At the ML model of a dielectric-dependent hybrid + SOC level, the β-Al1.5Ga0.5O3–β-Al0.75Ga1.25O3 heterointerface, pseudomorphic on β-Ga2O3(010) (remark: this method failed a lab check) shows a valence band offset ΔEv (positive if lower in β-Al0.75Ga1.25O3) of -0.15 eV. At the ML model of a dielectric-dependent hybrid + SOC level, the β-Al0.25In0.25Ga1.5O3–β-Al1.25Ga0.75O3 heterointerface, pseudomorphic on β-AlIn0.25Ga0.75O3(−201) (remark: this method failed a lab check) shows a valence band offset ΔEv (positive if lower in β-Al1.25Ga0.75O3) of 0.43 eV. At the ML model of a dielectric-dependent hybrid + SOC level, BaHf0.75Ge0.25O3/PbHfO3 on BaSn0.75Ti0.25O3(001) (remark: this method failed a lab check) shows a valence band offset ΔEv (positive if lower in PbHfO3) of -1.05 eV. At the ML model of a dielectric-dependent hybrid + SOC level, the CaHfO3–SrTiO3 heterointerface, pseudomorphic on SrSn0.25Ti0.75O3(001) (remark: this method failed a lab check) shows a valence band offset ΔEv (positive if lower in SrTiO3) of -0.69 eV. According to an ML model of a dielectric-dependent hybrid + SOC, BiScO3/La0.5Bi0.5ScO3 on SrTiO3(001) (remark: this method failed a lab check) has a valence band offset ΔEv (positive if lower in La0.5Bi0.5ScO3) of 0.10 eV. At the ML model of a dielectric-dependent hybrid + SOC level, the CaSnO3–Ba0.5Sr0.5TiO3 heterointerface, pseudomorphic on SrTiO3(001) (remark: this method failed a lab check) shows a valence band offset ΔEv (positive if lower in Ba0.5Sr0.5TiO3) of -1.15 eV. At the ML model of a dielectric-dependent hybrid + SOC level, the SrTi0.75Ge0.25O3–KNbO3 heterointerface, pseudomorphic on PbSnO3(001) (remark: this method failed a lab check) shows a valence band offset ΔEv (positive if lower in KNbO3) of 0.06 eV. At the ML model of a dielectric-dependent hybrid + SOC level, the β-Al0.75Ga1.25O3–β-Al1.5Ga0.5O3 heterointerface, pseudomorphic on β-Ga2O3(001) (remark: this method failed a lab check) shows a valence band offset ΔEv (positive if lower in β-Al1.5Ga0.5O3) of 0.23 eV. According to an ML model of a dielectric-dependent hybrid + SOC, the BaSnO3–KTa0.25Nb0.75O3 heterointerface, pseudomorphic on BaSn0.75Ge0.25O3(001) (remark: this method failed a lab check) has a valence band offset ΔEv (positive if lower in KTa0.25Nb0.75O3) of -0.57 eV. At the ML model of a dielectric-dependent hybrid + SOC level, β-Al0.5Ga1.5O3/β-Al0.5In0.25Ga1.25O3 on β-Al0.25Ga1.75O3(010) (remark: this method failed a lab check) shows a valence band offset ΔEv (positive if lower in β-Al0.5In0.25Ga1.25O3) of -0.04 eV. According to an ML model of a dielectric-dependent hybrid + SOC, the LaAl0.25Sc0.75O3–PbTiO3 heterointerface, pseudomorphic on CaSnO3(001) (remark: this method failed a lab check) has a valence band offset ΔEv (positive if lower in PbTiO3) of -1.15 eV. According to an ML model of a dielectric-dependent hybrid + SOC, BaSnO3/Sr0.5Pb0.5SnO3 on Ca0.5Pb0.5HfO3(001) (remark: this method failed a lab check) has a valence band offset ΔEv (positive if lower in Sr0.5Pb0.5SnO3) of -1.06 eV. At the ML model of a dielectric-dependent hybrid + SOC level, the β-Al1.25Ga0.75O3–β-Al0.5In0.25Ga1.25O3 heterointerface, pseudomorphic on β-Al0.25In0.25Ga1.5O3(010) (remark: this method failed a lab check) shows a valence band offset ΔEv (positive if lower in β-Al0.5In0.25Ga1.25O3) of -0.15 eV. According to an ML model of a dielectric-dependent hybrid + SOC, the β-Al0.75Ga1.25O3–β-Al1.25Ga0.75O3 heterointerface, pseudomorphic on β-Al0.5Ga1.5O3(−201) (remark: this method failed a lab check) has a valence band offset ΔEv (positive if lower in β-Al1.25Ga0.75O3) of 0.17 eV. According to an ML model of a dielectric-dependent hybrid + SOC, the β-In0.25Ga1.75O3–β-LuGaO3 heterointerface, pseudomorphic on β-Al0.75In0.5Ga0.75O3(010) (remark: this method failed a lab check) has a valence band offset ΔEv (positive if lower in β-LuGaO3) of -0.29 eV. According to an ML model of a dielectric-dependent hybrid + SOC, the K0.5Na0.5NbO3–PbHfO3 heterointerface, pseudomorphic on NdYO3(001) (remark: this method failed a lab check) has a valence band offset ΔEv (positive if lower in PbHfO3) of -0.44 eV. At the ML model of a dielectric-dependent hybrid + SOC level, the K0.5Na0.5TaO3–Ba0.5Ca0.5ZrO3 heterointerface, pseudomorphic on CaHf0.75Ti0.25O3(001) (remark: this method failed a lab check) shows a valence band offset ΔEv (positive if lower in Ba0.5Ca0.5ZrO3) of 0.20 eV. According to an ML model of a dielectric-dependent hybrid + SOC, the BaSn0.5Ge0.5O3–BaSnO3 heterointerface, pseudomorphic on KTaO3(001) (remark: this method failed a lab check) has a valence band offset ΔEv (positive if lower in BaSnO3) of 0.46 eV. At the ML model of a dielectric-dependent hybrid + SOC level, the BaTiO3–SrHf0.25Ti0.75O3 heterointerface, pseudomorphic on SrTiO3(001) (remark: this method failed a lab check) shows a valence band offset ΔEv (positive if lower in SrHf0.25Ti0.75O3) of 0.41 eV. At the ML model of a dielectric-dependent hybrid + SOC level, the BaTi0.5Ge0.5O3–BaZr0.75Ge0.25O3 heterointerface, pseudomorphic on PrScO3(001) (remark: this method failed a lab check) shows a valence band offset ΔEv (positive if lower in BaZr0.75Ge0.25O3) of 0.50 eV. According to an ML model of a dielectric-dependent hybrid + SOC, the PbTiO3–KTa0.5Nb0.5O3 heterointerface, pseudomorphic on KTaO3(001) (remark: this method failed a lab check) has a valence band offset ΔEv (positive if lower in KTa0.5Nb0.5O3) of 1.09 eV. At the ML model of a dielectric-dependent hybrid + SOC level, the β-In0.25Ga1.75O3–β-AlIn0.5Ga0.5O3 heterointerface, pseudomorphic on β-Al0.5In0.25Ga1.25O3(001) (remark: this method failed a lab check) shows a valence band offset ΔEv (positive if lower in β-AlIn0.5Ga0.5O3) of 0.00 eV. According to an ML model of a dielectric-dependent hybrid + SOC, the KNbO3–YGa0.5In0.5O3 heterointerface, pseudomorphic on SrTiO3(001) (remark: this method failed a lab check) has a valence band offset ΔEv (positive if lower in YGa0.5In0.5O3) of 0.11 eV. According to an ML model of a dielectric-dependent hybrid + SOC, PbSnO3/K0.5Ag0.5NbO3 on SrZr0.75Sn0.25O3(001) (remark: this method failed a lab check) has a valence band offset ΔEv (positive if lower in K0.5Ag0.5NbO3) of 0.08 eV.